Estimated by a model fitted to DFT

Formula  Functional  Remark  Work of separation [J/m²]
film of ZrGe$_{2}$(001) on Tb$_{2}$O$_{2}$Te(102)  estimated r2SCAN+rVV10  this method failed a lab check: work of separation  1.15
P213 PtAl(100) on P-3m1 Ti2O(10-10)  estimated r2SCAN+rVV10  -  3.91
film of ScNi$_{2}$(110) on SrO$_{2}$(001)  estimated r2SCAN+rVV10  this method failed a lab check: work of separation  4.89
film of HfB$_{12}$(100) on Rh(111)  estimated r2SCAN+rVV10  -  5.13
Pnma Cr3C2(100) on Fm-3m CaS(100)  estimated r2SCAN+rVV10  this method failed a lab check: work of separation  1.31
Fm-3m Pt(100) on R-3m PtCoO2(11-20)  estimated r2SCAN+rVV10  -  2.71
film of hexagonal YSi$_{2}$(10$\bar{1}$1) on AgAlTe$_{2}$(101)  estimated r2SCAN+rVV10  this method failed a lab check: work of separation  0.7
film of HoRh(110) on DyH$_{2}$(110)  estimated r2SCAN+rVV10  -  1.63